Surrogate-model predictions

ML-estimated r²SCAN+rVV10 gives body-centered tetragonal indium(001)/tetragonal tin(110) an ideal work of separation (W_sep) of 1 J/m2.
ML-estimated r²SCAN+rVV10 gives hexagonal thulium(0001)/cubic beryllium sulfide (111)B (remark: this method failed a lab check: work of separation) an ideal work of separation (W_sep) of 2.1 J/m2.
ML-estimated r²SCAN+rVV10 predicts that P-6m2 MoP(0001) on I4/mmm Bi2O2Se(101) (remark: this method failed a lab check: work of separation) has an ideal work of separation (W_sep) of 3.2 J/m2.
ML-estimated r²SCAN+rVV10 gives cubic ScPd3(110)/cubic gallium arsenide (110) (remark: this method failed a lab check: work of separation) an ideal work of separation (W_sep) of 2.2 J/m2.
ML-estimated r²SCAN+rVV10 predicts that F-43m InP(111)B on P4/nmm LaOF(101) has an ideal work of separation (W_sep) of 0.7 J/m2.
ML-estimated r²SCAN+rVV10 predicts that cubic PtAl(110)/tetragonal titanium aluminide (110) has an ideal work of separation (W_sep) of 3.4 J/m2.
ML-estimated r²SCAN+rVV10 predicts that orthorhombic CaAg(001)/orthorhombic dicobalt silicide (100) has an ideal work of separation (W_sep) of 2.6 J/m2.
ML-estimated r²SCAN+rVV10 gives tetragonal thallium indium diselenide (100)/rhombohedral RbLuSe2(0001) an ideal work of separation (W_sep) of 0.3 J/m2.
ML-estimated r²SCAN+rVV10 predicts that orthorhombic diniobium carbide (100)/cubic trimolybdenum silicide (110) has an ideal work of separation (W_sep) of 5.1 J/m2.
ML-estimated r²SCAN+rVV10 gives Sr(111) on InTaO4(−111) (wolframite structure) (remark: this method failed a lab check: a work of adhesion's change between two substrates) a separation work of 2.6 J/m2.
ML-estimated r²SCAN+rVV10 gives tetragonal Nb5Ge3(101)/fcc copper(111) an ideal work of separation (W_sep) of 3.1 J/m2.
ML-estimated r²SCAN+rVV10 predicts that orthorhombic CaAg(001)/cubic cobalt aluminide (110) has an ideal work of separation (W_sep) of 2.2 J/m2.
ML-estimated r²SCAN+rVV10 predicts that monoclinic strontium pyroborate (100)/cubic aluminum phosphide (110) has an ideal work of separation (W_sep) of 0.8 J/m2.
ML-estimated r²SCAN+rVV10 predicts that monoclinic bismuth diselenide (10-1)/tetragonal lanthanum oxyfluoride (101) has an ideal work of separation (W_sep) of 0.5 J/m2.
ML-estimated r²SCAN+rVV10 gives tetragonal yttrium tetraboride (100)/tetragonal Mn2Au(110) an ideal work of separation (W_sep) of 2.1 J/m2.
ML-estimated r²SCAN+rVV10 predicts that α-B6O(01-12)/CdSb-type zinc monoarsenide (100) has an ideal work of separation (W_sep) of 2.4 J/m2.
ML-estimated r²SCAN+rVV10 predicts that a titanium nitride (001)/valentinite-type antimony trioxide (100) stack (remark: this method failed a lab check: a work of adhesion's change between two substrates) has a separation work of 0.4 J/m2.
ML-estimated r²SCAN+rVV10 predicts that P4/mmm SrNb4O6(001) on Fm-3m Pd(100) has an ideal work of separation (W_sep) of 1.9 J/m2.
ML-estimated r²SCAN+rVV10 predicts that cubic strontium sulfide (100)/cubic strontium zirconate (110) has an ideal work of separation (W_sep) of 0.7 J/m2.
ML-estimated r²SCAN+rVV10 gives P63/mmc Tb(10-11) on Im-3m Cr(100) an ideal work of separation (W_sep) of 2.7 J/m2.
ML-estimated r²SCAN+rVV10 gives tetragonal Ti4O5(100)/cubic ZrRu(111) an ideal work of separation (W_sep) of 3.6 J/m2.
ML-estimated r²SCAN+rVV10 gives cubic magnesium sulfide (100)/orthorhombic Cd2GeAs4(001) an ideal work of separation (W_sep) of 0.4 J/m2.
ML-estimated r²SCAN+rVV10 gives hexagonal PtSb(10-11)/monoclinic HgCdO2(11-1) (remark: this method failed a lab check: work of separation) an ideal work of separation (W_sep) of 1.1 J/m2.
ML-estimated r²SCAN+rVV10 gives Cmcm ScSi(010) on Pnma Pt3Ge2(001) an ideal work of separation (W_sep) of 2.5 J/m2.
ML-estimated r²SCAN+rVV10 predicts that hexagonal nickel antimonide (0001)/β′-NbRu(111) has an ideal work of separation (W_sep) of 4.1 J/m2.
ML-estimated r²SCAN+rVV10 gives Pm-3m TmAu(110) on R-3c Zr3O(0001) an ideal work of separation (W_sep) of 3 J/m2.
ML-estimated r²SCAN+rVV10 predicts that P-3m1 Ag2F(10-10) on Pm-3m HoRh(111) has an ideal work of separation (W_sep) of 3.1 J/m2.
ML-estimated r²SCAN+rVV10 gives tetragonal TiGa3(001)/cubic lanthanum hafnate (110) (remark: this method failed a lab check: work of separation) an ideal work of separation (W_sep) of 1.3 J/m2.
ML-estimated r²SCAN+rVV10 gives δ-NbN(100)/tetragonal Cu2HgSiTe4(001) (remark: this method failed a lab check: work of separation) an ideal work of separation (W_sep) of 1.1 J/m2.
ML-estimated r²SCAN+rVV10 gives orthorhombic zirconium digermanide (010)/orthorhombic antiperovskite Ba3GeO(010) (remark: this method failed a lab check: work of separation) an ideal work of separation (W_sep) of 1.2 J/m2.
ML-estimated r²SCAN+rVV10 gives a niobium(110)/wolframite-type magnesium tungstate (−111) stack (remark: this method failed a lab check: a work of adhesion's change between two substrates) a separation work of 2.1 J/m2.
ML-estimated r²SCAN+rVV10 predicts that kesterite Cu2ZnGeTe4(001)/rock-salt terbium nitride (100) has an ideal work of separation (W_sep) of 1.1 J/m2.